Q: What does ML-r²SCAN with HSE06 band edges give for a vacancy on the tantalum sublattice (V_Ta) in Ta2MoO8 in P1 (under the most favorable growth conditions for the defect) (remark: further charges may be stable)?
A: The defect formation energy at mid-gap is 6.22 eV.

Task: estimate the ML-DFT (r2SCAN) result for a (110)-oriented surface of ThTcGe2 in Pnma.
Answer: DFT-r2SCAN adsorption energy of atomic sulfur -2.37 eV

Q: What does ML-DFT (r2SCAN) give for LiMgB10 in Cmmm?
A: The ΔHf is -0.13 eV atom⁻¹.

Q: What does ML-r²SCAN with HSE06 band edges give for an aluminum dopant on a zinc site (Al_Zn) in Hg2CdZnS4 in I-42m (remark: further charges may be stable)?
A: The transition level ε(+1/0) measured from the VBM is 1.35 eV.

Q: What does ML-r²SCAN+rVV10 give for the (10-10) surface of CsZnSb in P63/mmc (from the bulk band edges)?
A: The ionization potential (IP) is 2.77 eV.

Q: What does ML-DFT (r2SCAN) give for the AlGaSb2(110)–α-FeSi2 interface?
A: The interfacial energy γ is 1.59 J/m^2.

Q: What does ML-r²SCAN+U give for Rb3Ti3AuO8 in P1?
A: The bulk modulus is 38.8 GPa.

Q: What does ML-r²SCAN+rVV10 give for CsCoUS3 in Cmcm?
A: The estimated Eg is 0.03 eV.